ML-r2SCAN+rVV10 gives amorphous Si$_{0.71}$Hf$_{0.17}$B$_{0.12}$O$_{1.94}$ (remark: a learned potential made the glass) a ρ of 3.19 g/cm³.
ML-r2SCAN+rVV10 predicts that amorphous Ga25Se39Ca36 (remark: a learned potential made the glass) has a ρ of 3.90 g/cm³.
ML-r2SCAN+rVV10 gives amorphous Sb$_{30}$Se$_{64}$Sn$_{6}$ (remark: a learned potential made the glass) a ρ of 5.18 g/cm³.
ML-r2SCAN+rVV10 gives amorphous Zr35Hf33La32 oxide (remark: a learned potential made the glass) a ρ of 6.97 g/cm³.
ML-r2SCAN+rVV10 predicts that amorphous B96In4 oxide (remark: a learned potential made the glass) has a ρ of 2.09 g/cm³.
ML-r2SCAN+rVV10 predicts that amorphous Zr$_{0.47}$Al$_{0.45}$Ti$_{0.08}$O$_{1.775}$ (remark: a learned potential made the glass) has a ρ of 4.47 g/cm³.
ML-r2SCAN+rVV10 predicts that amorphous Zr$_{0.53}$Hf$_{0.37}$Ta$_{0.1}$O$_{2.05}$ (remark: a learned potential made the glass) has a ρ of 7.27 g/cm³.
ML-r2SCAN+rVV10 predicts that amorphous Zn$_{0.71}$Al$_{0.29}$O$_{1.145}$ (remark: a learned potential made the glass) has a ρ of 4.68 g/cm³.
ML-r2SCAN meta-GGA gives amorphous Ni$_{55}$Si$_{7}$Ti$_{38}$ (remark: a learned potential made the glass) a ρ of 6.79 g/cm³.
ML-r2SCAN+rVV10 gives amorphous Al$_{0.47}$Ge$_{0.46}$Si$_{0.07}$O$_{1.765}$ (remark: a learned potential made the glass) a ρ of 3.65 g/cm³.
ML-r2SCAN+rVV10 gives amorphous Hf$_{0.51}$Si$_{0.26}$P$_{0.23}$O$_{2.115}$ (remark: a learned potential made the glass) a ρ of 5.50 g/cm³.
ML-r2SCAN+rVV10 gives amorphous Ge$_{33}$Lu$_{54}$Sb$_{13}$ (remark: a learned potential made the glass) a ρ of 9.80 g/cm³.